Task: estimate the ML-r2SCAN + SOC result for C3H4N4O2 [P21/c, monoclinic].
Answer: r2SCAN gap with the coupling 4.78 eV